## Ca4CuGa (space group C2/c)
ML-r²SCAN results
resistivity times mean free path along best axis: 20.6 ×10⁻¹⁶ Ω m²

## BeZnRhO4 (space group I222)
ML-r2SCAN+U results
resistivity times mean free path along best axis: 173 ×10⁻¹⁶ Ω m²

## Zn2Rh3Ga2 (space group R3m)
ML-r²SCAN results
resistivity times mean free path along best axis: 11.7 ×10⁻¹⁶ Ω m²

## Tl2VHgTe5Au (space group Cmcm)
ML-r2SCAN+rVV10 results
resistivity times mean free path along best axis: 60.6 ×10⁻¹⁶ Ω m²

## MgAg3Ga (space group P21/c)
ML-r²SCAN results
resistivity times mean free path along best axis: 13.6 ×10⁻¹⁶ Ω m²

## Pd2ZrSi3 (space group P21/m)
ML-r2SCAN+rVV10 results
resistivity times mean free path along best axis: 16.5 ×10⁻¹⁶ Ω m²

## La6Zn5In (space group Cmmm)
ML-r²SCAN results
resistivity times mean free path along best axis: 15.7 ×10⁻¹⁶ Ω m²

## MgCoSi3 (space group Cmmm)
ML-r²SCAN results
resistivity times mean free path along best axis: 10.3 ×10⁻¹⁶ Ω m²

## Ca2As3MgGe4 (space group P-4m2)
ML-r²SCAN results
resistivity times mean free path along best axis: 17.6 ×10⁻¹⁶ Ω m²

## Fe2Ni9In (space group P4/mmm)
ML-r²SCAN results
resistivity times mean free path along best axis: 10.7 ×10⁻¹⁶ Ω m²

## Ir4ZnAu4 (space group I4/mmm)
ML-r²SCAN results
resistivity times mean free path along best axis: 9.3 ×10⁻¹⁶ Ω m²

## Fe3Sb2 (space group Pnma)
ML-r²SCAN results
resistivity times mean free path along best axis: 15.7 ×10⁻¹⁶ Ω m²